# Output of a DFT surrogate (not calculations)

We ran an ML model of a dielectric-dependent hybrid + spin-orbit coupling on the junction between CaxPb1−xHfO3 (x = 0.5) and KTaxNb1−xO3 (x = 0.75) (substrate: PbSnO3(001)) (remark: this method failed a lab check) and found that its hole barrier from Ca0.5Pb0.5HfO3 into KTa0.75Nb0.25O3 is 0.85 eV.
We ran an ML model of a dielectric-dependent hybrid + spin-orbit coupling on the junction between barium germanate and KNbxSb1−xO3 (x = 0.75) (substrate: SrHfO3(001)) (remark: this method failed a lab check) and found that its hole barrier from BaGeO3 into KNb0.75Sb0.25O3 is 0.30 eV.